A fitted model's guesses for possibly hypothetical materials.

When a neutral O vacancy in KIr2O4 in Pmmn (O-rich) is calculated with ML-DFT (r2SCAN), the defect formation enthalpy ΔH_f is 3.02 eV. We ran ML-r2SCAN+rVV10 with HSE06 band edges on rhombohedral LaCuO2 (01-12) grown on trigonal MgAl2C2 (0001) and found that its valence band discontinuity ΔE_v (positive if higher in the film) is -2.19 eV.